Machine-learning estimates, not calculations

compound & space group & case & theory & result \\
\hline
Ge & Fd-3m & Te migration by the interstitial mechanism, diamond-cubic, charge 0 & estimated r2SCAN & kinetic barrier to long-range diffusion 1.3 eV \\
silicon & - & Mn_Si bound to a nearest-neighbour Si vacancy carrying total charge 0 & estimated r2SCAN & diffusion barrier 1.31 eV \\